| compound | method | remark | refractive index at a wavelength of 633 nm |
|---|---|---|---|
| a-Si0.54Ga0.38Sn0.08O1.81 | ML-r2SCAN with HSE06's shift | a learned potential made the glass; this method failed a lab check | 1.625 |
| a-B0.31Y0.29Si0.24Zr0.16O1.7 | ML-r2SCAN with HSE06's shift | a learned potential made the glass; this method failed a lab check | 1.784 |
| amorphous Zr48La33Ti19 oxide | ML-r2SCAN with HSE06's shift | a learned potential made the glass; this method failed a lab check | 2.156 |
| a-GeLaOxNy (Ge:La = 92:8, O:N = 34:66) | ML-r2SCAN with HSE06's shift | a learned potential made the glass; this method failed a lab check | 2.165 |
| a-Al0.49Y0.28Zr0.23O1.615 | ML-r2SCAN with HSE06's shift | a learned potential made the glass; this method failed a lab check | 1.901 |
| a-P0.57Hf0.43O2.285 | ML-r2SCAN with HSE06's shift | a learned potential made the glass; this method failed a lab check | 1.708 |
| a-Zn0.36W0.35Si0.17Zr0.12O1.99 | ML-r2SCAN with HSE06's shift | a learned potential made the glass; this method failed a lab check | 1.875 |
| amorphous Al55Si26Hf19 oxide | ML-r2SCAN with HSE06's shift | a learned potential made the glass; this method failed a lab check | 1.713 |
| a-AlWOxNy (Al:W = 96:4, O:N = 64:36) | ML-r2SCAN with HSE06's shift | a learned potential made the glass; this method failed a lab check | 1.870 |
| non-crystalline SiO$_2$-ZrO$_2$-P$_2$O$_5$-ZnO (24.9 mol% ZrO$_2$, 6.2 mol% ZnO and 3.6 mol% P$_2$O$_5$, balance SiO$_2$) | ML-r2SCAN with HSE06's shift | a learned potential made the glass; this method failed a lab check | 1.635 |
| amorphous Zn68W17Si15 oxide | ML-r2SCAN with HSE06's shift | a learned potential made the glass; this method failed a lab check | 1.898 |
| amorphous B43Ba42Ti15 oxide | ML-r2SCAN with HSE06's shift | a learned potential made the glass; this method failed a lab check | 1.765 |
| a-Si0.65Ge0.22Al0.13O1.935 | ML-r2SCAN with HSE06's shift | a learned potential made the glass; this method failed a lab check | 1.510 |
| amorphous Ge64Hf28La5Mo3 oxynitride with 34% N | ML-r2SCAN with HSE06's shift | a learned potential made the glass; this method failed a lab check | 2.084 |
| amorphous Ta81Mo19 oxide | ML-r2SCAN with HSE06's shift | a learned potential made the glass; this method failed a lab check | 2.085 |
| amorphous Si92Zn8 oxynitride with 59% N | ML-r2SCAN with HSE06's shift | a learned potential made the glass; this method failed a lab check | 1.840 |